Surrogate-model predictions

| Compound | Theory | Remark | Work of separation [J/m²] |
|---|---|---|---|
| P-3m1 NiTe2(0001) on R-3m PtCoO2(11-20) | ML-r2SCAN+rVV10 | - | 1.4 |
| Nb<sub>3</sub>Te(100)/NiSb(10-10) junction | ML-r2SCAN+rVV10 | - | 2.6 |
| ScAlN<sub>2</sub>(010) [wurtzite (10-10)]/SiO<sub>2</sub>(001) [I-42d] junction | ML-r2SCAN+rVV10 | - | 3 |
| PtGe<sub>2</sub>(110)/HoAuSn(110) junction | ML-r2SCAN+rVV10 | this method failed a lab check: work of separation | 1.9 |